Surrogate-model predictions

Calculations on a copper–nitrogen defect pair (Cu_Hf–N_i) in monoclinic hafnia [P21/c, No. 14] with ML-estimated HSE06 yield a pair binding energy for (Cu_Hf–N_i)^{-2} from Cu_Hf^{-2} + N_i^{0} (isolated defects minus complex) of 1.66 eV.

Calculations on a gold–cobalt defect pair (Au_Si–Co_i) in silicon with ML-estimated HSE06 yield a pair binding energy for Fermi energy at mid-gap (isolated defects minus complex) of 0.93 eV.

With ML-predicted HSE06, we obtain for a vacancy–chlorine defect pair (V_O–Cl_i) in magnesium oxide a pair binding energy for Fermi energy at the valence band edge (isolated defects minus complex) of -0.01 eV.

With ML-HSE06, we obtain for a sodium–strontium defect pair (Na_Zn–Sr_In) in IGZO [P2/m, No. 10] (an ordered alloy) a pair binding energy for (Na_Zn–Sr_In)^{-2} from Na_Zn^{-1} + Sr_In^{-1} (isolated defects minus complex) of -0.37 eV.

Calculations on a niobium–fluorine defect pair (Nb_In–F_i) in cubic indium(III) oxide with ML-estimated HSE06 yield a pair binding energy for (Nb_In–F_i)^{+1} from Nb_In^{+2} + F_i^{-1} (isolated defects minus complex) of 1.01 eV.

With ML-estimated HSE06, we obtain for Cl on P's site next to Mg on In's site in zinc-blende InP [F-43m] a pair binding energy for (Cl_P–Mg_In)^{+1} from Cl_P^{+2} + Mg_In^{-1} (isolated defects minus complex) of 1.02 eV.

With ML-predicted HSE06, we obtain for a sulfur–copper defect pair (S_Si–Cu_i) in 4H-silicon carbide [P63mc, No. 186] a pair binding energy for (S_Si–Cu_i)^{+1} from S_Si^{0} + Cu_i^{+1} (isolated defects minus complex) of 1.26 eV.

Calculations on Ge on C's site next to a vacancy of C in C [Fd-3m] with estimated HSE06 yield a pair binding energy for (Ge_C–V_C)^{-2} from Ge_C^{0} + V_C^{-2} (isolated defects minus complex) of 8.46 eV.